These calculated values have been blurred a little, so none is exact.

The approximate r²SCAN functional places the minimum energy found with respect to the nearest pair for charge +1 and defect–defect distance 4.33 Å for Cl on O's site next to La on Al's site in α-Al2O3 (R-3c) at 1.0 eV.
The conduction band lineup (In0.5Al0.5As measured from In0.5Ga0.5As) that approximate r²SCAN assigns to the In0.5Al0.5As/In0.5Ga0.5As(001) heterojunction is about 0.66 eV.
Using approximate HSE06, we find that the energy to transfer the dopant from the GaN interior to the interface for Cl_i at the In0.25Ga0.75N/GaN(0001) heterointerface (2.85×10¹⁴ per cm²) is -1.14 eV.
Result for H at an interstitial site paired with a Fe-for-Ga substitution in β-Ga2O3, approximate HSE06 level, (0/+) thermodynamic transition level below the conduction band edge: 0.9 eV.
Here the work of separation per unit area for R-3m PdCoO2(0001) on P3121 GaPO4(0001) (remark: this method failed a lab check: work of separation) is given by approximate r2SCAN+rVV10 as about 2.6 J/m2.
Method: approximate r²SCAN; property: upper limit on E_mig for (-1 0 2) in-plane diffusion; structure: diffusion of interstitial K in monoclinic ZrO2 (charge state +1); value: about 2.19 eV.
